stack with a mixed oxide of molybdenum (75%) and magnesium (25%) between amorphous SiO2 and amorphous HfO2 by ML-DFT (r2SCAN) (remark: a learned potential made the glass; this method failed a lab check; the HfO2 is largely crystalline) -> threshold voltage shift ΔV_th -0.246 V